Machine-learning estimates, not calculations

4H-SiC [P6₃mc, hexagonal], C_Si–Pt_Si center; ML-DFT-HSE06 (remark: shallow levels aren't counted); (−/2−) double acceptor level above the valence band 2.66 eV